compound	functional	remark	result
orthorhombic SiS2(010)/orthorhombic GdGaO3(100) interface	ML-r²SCAN+rVV10 with HSE06 band edges	4f levels left out	valence band discontinuity ΔE_v (positive if higher in SiS2) 0.58 eV
tetragonal BPO4(100)/tetragonal ZnGeAs2(110) interface	ML-r²SCAN+rVV10 with HSE06 band edges	-	valence band discontinuity ΔE_v (positive if higher in BPO4) -6.60 eV
tetragonal CuAlS2(110)/tetragonal Cu2CdSiTe4(001) interface	ML-r²SCAN+rVV10 with HSE06 band edges	-	valence band discontinuity ΔE_v (positive if higher in CuAlS2) -1.20 eV
F-43m TiNiSn(110) on F-43m CdTe(111)B, fit 2	ML-r²SCAN+rVV10 with HSE06 band edges	-	valence band discontinuity ΔE_v (positive if higher in TiNiSn) 0.56 eV
TiO2(101) [I41/amd]/cubic Ca3BiN(100) interface	ML-r²SCAN+rVV10 with HSE06 band edges	-	valence band discontinuity ΔE_v (positive if higher in TiO2) -3.71 eV
rhombohedral Fe2O3(01-12)/cubic AlP(110) interface	ML-r²SCAN+rVV10 with HSE06 band edges	-	valence band discontinuity ΔE_v (positive if higher in Fe2O3) -1.50 eV
tetragonal BaAu2O4(110)/orthorhombic Bi2SiO5(110) interface, fit 2	ML-r²SCAN+rVV10 with HSE06 band edges	-	valence band discontinuity ΔE_v (positive if higher in BaAu2O4) 0.33 eV
P2/c YTaO4(010) on I4/m Ga2Te5(121), fit 2	ML-r²SCAN+rVV10 with HSE06 band edges	-	valence band discontinuity ΔE_v (positive if higher in YTaO4) -3.39 eV
cubic ZnS(110)/cubic Rb2S(110) interface	ML-r²SCAN+rVV10 with HSE06 band edges	-	valence band discontinuity ΔE_v (positive if higher in ZnS) 0.01 eV
cubic SrTe(100)/hexagonal GaN(10-10) interface	ML-r²SCAN+rVV10 with HSE06 band edges	-	valence band discontinuity ΔE_v (positive if higher in SrTe) 1.12 eV
orthorhombic Bi2Al4O9(100)/cubic HfPdSn(110) interface	ML-r²SCAN+rVV10 with HSE06 band edges	-	valence band discontinuity ΔE_v (positive if higher in Bi2Al4O9) -2.65 eV
orthorhombic LaYO3(100)/cubic SrO(100) interface	ML-r²SCAN+rVV10 with HSE06 band edges	-	valence band discontinuity ΔE_v (positive if higher in LaYO3) -0.55 eV
rhombohedral AgInO2(01-12)/cubic ScNiSb(110) interface	ML-r²SCAN+rVV10 with HSE06 band edges	-	valence band discontinuity ΔE_v (positive if higher in AgInO2) -1.79 eV
rhombohedral Cs2O(0001)/tetragonal BaHCl(001) interface	ML-r²SCAN+rVV10 with HSE06 band edges	-	valence band discontinuity ΔE_v (positive if higher in Cs2O) 3.75 eV
hexagonal WS2(0001)/NaSmS2(0001) [R-3m] interface	ML-r²SCAN+rVV10 with HSE06 band edges	4f levels left out	valence band discontinuity ΔE_v (positive if higher in WS2) -0.73 eV
orthorhombic Bi2S3(100)/monoclinic As2Te3(001) interface	ML-r²SCAN+rVV10 with HSE06 band edges	-	valence band discontinuity ΔE_v (positive if higher in Bi2S3) -1.29 eV
hexagonal MgTe(10-10)/tetragonal Ga2AsP(112) [zincblende (110)] interface	ML-r²SCAN+rVV10 with HSE06 band edges	-	valence band discontinuity ΔE_v (positive if higher in MgTe) -0.57 eV
cubic ZnSe(111)A/rhombohedral Sr2NBr(0001) interface, fit 2	ML-r²SCAN+rVV10 with HSE06 band edges	-	valence band discontinuity ΔE_v (positive if higher in ZnSe) -0.62 eV
tetragonal Mg2NF(001)/cubic Ge(100) interface	ML-r²SCAN+rVV10 with HSE06 band edges	-	valence band discontinuity ΔE_v (positive if higher in Mg2NF) -2.34 eV
cubic Na2O(111)/tetragonal PbTiO3(100) interface	ML-r²SCAN+rVV10 with HSE06 band edges	-	valence band discontinuity ΔE_v (positive if higher in Na2O) -0.29 eV
trigonal Ge2As2Te5(0001)/trigonal La2O3(0001) interface	ML-r²SCAN+rVV10 with HSE06 band edges	-	valence band discontinuity ΔE_v (positive if higher in Ge2As2Te5) 1.56 eV
orthorhombic ZnAs(010)/hexagonal InN(10-10) interface	ML-r²SCAN+rVV10 with HSE06 band edges	-	valence band discontinuity ΔE_v (positive if higher in ZnAs) 1.17 eV
tetragonal BaAu2O4(100)/orthorhombic ScAlN2(100) [wurtzite (11-20)] interface	ML-r²SCAN+rVV10 with HSE06 band edges	-	valence band discontinuity ΔE_v (positive if higher in BaAu2O4) -0.76 eV
orthorhombic MgB7(001)/cubic InAs(100) interface, fit 3	ML-r²SCAN+rVV10 with HSE06 band edges	-	valence band discontinuity ΔE_v (positive if higher in MgB7) -0.57 eV